A fitted model's guesses for known or invented materials (not first-principles results).

Zn2SiO4 (zinc orthosilicate) (P4_122), (110) surface plane, from the bulk band edges
functional: ML-HSE06
electron affinity: 3.09 eV

(20-1)-oriented Mg3O20Si4TeZn6 surface (C2/m), from the bulk band edges
functional: ML-HSE06
electron affinity: 3.65 eV

(100)-oriented Nd2S4Zn surface (Pnma), from the bulk band edges
functional: ML-r2SCAN
remark: 4f levels left out
electron affinity: 3.88 eV

(131)-oriented Ga3La2Se6Y surface (C2/m), from the bulk band edges
functional: ML-HSE06
electron affinity: 2.81 eV

(11-20)-oriented AlF6Rh surface (R-3), from the bulk band edges
functional: ML-r2SCAN
electron affinity: 6.57 eV

RbSO2F (rubidium fluorosulfite) (P2_1/m), (11-1) surface plane, from the bulk band edges
functional: ML-HSE06
electron affinity: 1.47 eV

(041)-oriented Ca2O4Pd surface (Pbam), from the bulk band edges
functional: ML-r2SCAN
electron affinity: 3.52 eV

(001)-oriented Ca2GeP2 surface (P2_1/c), from the bulk band edges
functional: ML-HSE06
electron affinity: 2.81 eV

WO3 (tungstia) (R-3c), (0001) surface plane, from the bulk band edges
functional: ML-r2SCAN
electron affinity: 7.31 eV

(010)-oriented FO4SeSm surface (P2_1/c), from the bulk band edges
functional: ML-r2SCAN
remark: 4f levels left out
electron affinity: 3.63 eV

(100)-oriented HgTe4Zn3 surface (P-43m), from the bulk band edges
functional: ML-r2SCAN+rVV10
electron affinity: 4.04 eV

(210)-oriented Dy2S5Zr surface (Pnma), from the bulk band edges
functional: ML-HSE06
remark: 4f levels left out
electron affinity: 3.92 eV

ScP5O14 (Pnma), (203) surface, from the bulk band edges
functional: ML-r2SCAN
electron affinity: 3.58 eV

(0001)-oriented CsMo2O8V surface (P-3m1), from the bulk band edges
functional: ML-HSE06
electron affinity: 2.47 eV

LaGdO3 (lanthanum gadolinium oxide) (Pbcm), (010) surface plane, from the bulk band edges
functional: ML-HSE06
electron affinity: -0.89 eV

(11-20)-oriented H7Mg3Re surface (P6_3/mmc), from the bulk band edges
functional: ML-r2SCAN
electron affinity: 2.01 eV

(001)-oriented O7Sb3Ta surface (C222_1), from the bulk band edges
functional: ML-HSE06
electron affinity: 2.51 eV

(401)-oriented As6Li2Si7 surface (C2/m), from the bulk band edges
functional: ML-HSE06
electron affinity: 3.66 eV

(010)-oriented GeMnO6Si2 surface (C2/c), from the bulk band edges
functional: ML-r2SCAN+U
electron affinity: 2.79 eV

Sb4(B2S6)3 (P21/c), (001) surface, from the bulk band edges
functional: ML-HSE06
electron affinity: 3.91 eV

(001)-oriented As2Ca4S surface (I-42d), from the bulk band edges
functional: ML-HSE06
electron affinity: 1.51 eV

(210)-oriented Be2P4Si surface (P2/c), from the bulk band edges
functional: ML-r2SCAN
electron affinity: 4.37 eV

(11-20)-oriented Cl2YZn surface (R-3m), from the bulk band edges
functional: ML-r2SCAN
electron affinity: 3.12 eV

Ba2In2(Al2O5)(AlO3)2 (C2/c), (101) surface, from the bulk band edges
functional: ML-r2SCAN
electron affinity: 2.45 eV

(110)-oriented Al2MoO6 surface (P4_2/mnm), from the bulk band edges
functional: ML-HSE06
electron affinity: 6.31 eV

CaHfS3 (calcium hafnium sulfide) (Pnma), (001) surface plane, from the bulk band edges
functional: ML-r2SCAN
electron affinity: 4.21 eV

SmF3 (samarium trifluoride) (P6_3/mmc), (10-10) surface plane, from the bulk band edges
functional: ML-HSE06
remark: 4f levels left out
electron affinity: 0.30 eV

(100)-oriented CdMgSe2 surface (Pmn2_1), from the bulk band edges
functional: ML-HSE06
electron affinity: 4.07 eV

(112)-oriented BaBiFO2 surface (Cmcm), from the bulk band edges
functional: ML-HSE06
electron affinity: 1.24 eV

(1-10)-oriented CuO8P2Zn2 surface (P-1), from the bulk band edges
functional: ML-r2SCAN
electron affinity: 5.20 eV

(100)-oriented As2FNbO7 surface (Cmmm), from the bulk band edges
functional: ML-HSE06
electron affinity: 6.07 eV

(010)-oriented LiO3Y surface (Pbcm), from the bulk band edges
functional: ML-r2SCAN
electron affinity: 1.01 eV